{"compound": "Zn2(TeO3)F2", "space_group": "Pnma", "method": "ML-r2SCAN", "static dielectric constant ε0": 10.7}
{"compound": "Li6CoOF6", "space_group": "P21/m", "method": "ML-r2SCAN and HSE06", "static dielectric constant ε0": 8.5}
{"compound": "Zr2Se3O3", "space_group": "Pm", "method": "ML-r2SCAN and r2SCAN+rVV10", "static dielectric constant ε0": 14.5}
{"compound": "Ca3SnTe4", "space_group": "Ama2", "method": "ML-r2SCAN and r2SCAN+rVV10", "static dielectric constant ε0": 35.6}